Estimates, from a fitted model

ML-estimated α_L [10⁻⁶/K]
Ag2Ga0.01Ge0.99S3, 8
C2/c Na0.98Li0.02GaSi2O6, 7.4
NaZnN, 20
Sr2GeO3, 12
Sn0.8Ag0.2, 21
NdHO2, 12
Cs3YTa2O8 (cesium yttrium tantalum oxide), 16
Na6Hf2O7, 18
Li0.9Tl0.1NiS (lithium thallium nickel sulfide), 18
Ca2DyNbO6 (calcium dysprosium niobium oxide), 10
Tb2MoPbO7 (terbium molybdenum lead oxide), 10
Nb2Hg2MoS8 (niobium mercury molybdenum sulfide), 13
Sr3NbBrO6, 16
I4/mmm Sr2NiN2, 17
Na3MnH5, 33
GeKP, 18